{"formula": "BaCaSi", "sg": "P-62m", "xc": "ML-DFT (r2SCAN)", "predicted VBM–CBM gap [eV]": 0.1}
{"formula": "monoclinic V2O3Br", "sg": "C2/m", "xc": "ML-r²SCAN+U+rVV10", "predicted VBM–CBM gap [eV]": 0.4}
{"formula": "tetragonal HgNa4I4", "sg": "I4/m", "xc": "ML-r²SCAN+rVV10", "predicted VBM–CBM gap [eV]": 3.8}
{"formula": "La6Ga2N", "sg": "C2/m", "xc": "ML-DFT (r2SCAN)", "predicted VBM–CBM gap [eV]": 0.0}
{"formula": "tetragonal ZnH4As2O8", "sg": "I-42d", "xc": "ML-DFT (r2SCAN)", "predicted VBM–CBM gap [eV]": 4.3}
{"formula": "monoclinic CuCa2Si2", "sg": "C2/m", "xc": "ML-DFT (r2SCAN)", "predicted VBM–CBM gap [eV]": 0.0}
{"formula": "tetragonal B2NiS16", "sg": "P-4b2", "xc": "ML-r²SCAN+rVV10", "predicted VBM–CBM gap [eV]": 1.0}
{"formula": "orthorhombic AuSnTaMgBa", "sg": "Pmm2", "xc": "ML-DFT (r2SCAN)", "predicted VBM–CBM gap [eV]": 0.0}
{"formula": "orthorhombic GaInCaO4", "sg": "Pnma", "xc": "ML-DFT (r2SCAN)", "predicted VBM–CBM gap [eV]": 3.0}
{"formula": "LaYH2C", "sg": "I4/mmm", "xc": "ML-optB86b-vdW", "predicted VBM–CBM gap [eV]": 0.0}
{"formula": "tetragonal Ni5TiSi", "sg": "P4/mmm", "xc": "ML-DFT (r2SCAN)", "predicted VBM–CBM gap [eV]": 0.0}
{"formula": "Ge2Se3S", "sg": "P2", "xc": "ML-r²SCANh", "predicted VBM–CBM gap [eV]": 2.3}